Estimated by a model fitted to DFT

Co₂Al₉(001)/RuTe₂(100) interface by ML-predicted r²SCAN+rVV10 (remark: this method failed a lab check: work of separation) -> interface separation energy 1.9 J m⁻²
Fm-3m NaBr(100) on P42/mnm MgSb2O6(001) by ML-predicted r²SCAN+rVV10 -> interface separation energy 0.5 J m⁻²
Pm-3m ThRh3(110) on Im-3m Li(100) by ML-predicted r²SCAN+rVV10 -> interface separation energy 2.8 J m⁻²
cubic ZnS(110)/RbErO₂(101̄4) interface by ML-predicted r²SCAN+rVV10 -> interface separation energy 0.7 J m⁻²